Machine-learning estimates for known or invented materials:

Crystal	Space group	Case	Functional	Remark	Result
cubic AgBr(100)/hexagonal perovskite Ba<sub>5</sub>Ta<sub>4</sub>O<sub>15</sub>(0001) heterojunction	-	-	ML-r²SCAN+rVV10 with HSE06 band edges	-	valence offset (film less substrate) 1.58 eV
interface of SrTiO<sub>3</sub> with SrSn<sub>0.75</sub>Ti<sub>0.25</sub>O<sub>3</sub> on SrTiO<sub>3</sub>(001)	-	-	an ML model of a dielectric-dependent hybrid + spin-orbit coupling	this method failed a lab check	hole barrier from the first layer into the second 0.80 eV
ZnRh2Se4	Fd-3m	Mn on Rh's site, in the growth that favours it most	ML-r²SCAN with HSE06 band edges	further charges may be stable	formation energy with Fermi level in mid gap 0.34 eV
film of hexagonal Nb<sub>2</sub>GaC(0001) on rhombohedral InSe(0001)	-	-	ML-r²SCAN+rVV10	this method failed a lab check	work of separation 2.12 J/m²